formula, space group, theory, B0 [GPa]
YLa₅As₆, C2/m, ML-r2SCAN+rVV10, 73
BiScSe3, R3m, ML-r2SCAN+rVV10, 37.3